Rough figures, taken from calculations and perturbed at random.

The hole barrier from Hg$_{0.25}$Cd$_{0.75}$Se into MgSe for a Hg$_{0.25}$Cd$_{0.75}$Se/MgSe heterostructure, pseudomorphic on ZnTe(001), according to approximate HSE06+SOC, is 1.01 eV.
For the amorphous ZrO$_{2}$–crystalline Mg$_{3}$Mo interface (remark: a learned potential made the glass), we find the approximate r2SCAN rigid work of separation to be about 2.8 J/m^2.
Modelling a vacancy of Y next to interstitial H in cubic Y2O3 (Ia-3) (remark: the host may rearrange around v_Y–H_i(+2); the host may rearrange around v_Y–H_i(+1)) with approximate r2SCAN, one finds that the (2+/+) double donor level above the valence band is -0.18 eV.
Entry for Cl on S's site next to Ta on Mo's site in 2H-MoS2 (P63/mmc): approximate HSE06 binding energy (neutral pair from neutral constituents, energy cost of separating the pair) = about 1.60 eV.
Property: ΔE$_{seg}$ per defect; system: a (20$\bar{2}$1) Ru grain boundary containing one O atom in each of interstitial voids 1 and 3; approximate LDA (VASP, on a learned potential's structure) value: -1.58 eV.
For reference, the approximate r2SCAN+rVV10 with HSE06 band edges hole barrier from SnS$_{2}$ into InOCl for InOCl on SnS2 (remark: this method failed a lab check: barrier for holes) is about 1.3 eV.
Going by approximate r2SCAN, the upper limit of the migration energy for three-dimensional diffusion for interstitial gallium diffusion in SiC (silicon carbide) (P6$_{3}$mc, 4H, +3 charge state) should be about 2.8 eV.
Approximate r2SCAN predicts the change in band offsets (germanium relative to silicon) for Sn replacing Ge or Si at the interface between Ge and the Si(110) substrate (1.59×10¹⁴ atoms/cm²) to be 0.0 eV.
Evaluating the dopant segregation energy referenced to the bulk for S for Si in plane 4 (site 1, with 4 Si as neighbours) at a contact of amorphous Ti0.50Si0.50 on Si, wide sample 9 with approximate r2SCAN (VASP, relaxed) gives about -0.3 eV.
In the approximate r2SCAN (Ansatz, on VASP's structure) description of the phosphorus impurity occupying silicon site 1 in plane 3, surrounded by 4 Si, at an amorphous Pt$_{0.50}$Si$_{0.50}$ contact on silicon (sample 3), the dopant segregation energy referenced to the bulk is -0.78 eV.
Within the approximate r2SCAN approximation, the E$_{seg}$ (from bulk Si) for C in place of Ge or Si at the interface of Si on Si0.75Ge0.25(001) (0.41×10¹⁴ per cm²) (remark: the alloy is an ordered stand-in) takes the value about -0.04 eV.
With approximate r2SCAN+rVV10 with HSE06 band edges, the hole barrier from GeH into MoSe$_{2}$ for 1L-MoSe$_{2}$/1L-GeH (remark: this method failed a lab check: barrier for holes) is 0.6 eV.
Method: approximate r2SCAN; property: partitioning energy (bulk Ge minus bulk Si); structure: Li as an interstitial at the interface of Ge on Si(110) (1.59×10¹⁴ per cm²); value: about 0.04 eV.
As for a boron dopant on a magnesium site adjacent to a lithium dopant on a magnesium site in rock-salt magnesia, the binding energy (B$_\text{Mg}^{+}$ + Li$_\text{Mg}^{-}$ -> (B$_\text{Mg}$-Li$_\text{Mg}$)$^{0}$, energy cost of separating the pair) with approximate r2SCAN comes out at about 1.1 eV.
[approximate r2SCAN+rVV10 with HSE06 band edges] The hole barrier from Mo$_{0.25}$W$_{0.75}$S$_{2}$ into WSeTe for 1L-WSeTe/1L-Mo$_{0.25}$W$_{0.75}$S$_{2}$ (remark: this method failed a lab check: barrier for holes) is -0.9 eV.
